Machine-learning estimates, not calculations

Fd-3m ZrMo2(100) deposited on P63mc beryllium oxide (10-10) / ML-estimated r2SCAN+rVV10 (remark: this method failed a lab check: work of separation) / ideal work of separation (W_sep) 1.32 J m-2
P63/mcm Zr5Ge3(10-10) deposited on Fm-3m diiridium phosphide (100) / ML-estimated r2SCAN+rVV10 / ideal work of separation (W_sep) 5.49 J m-2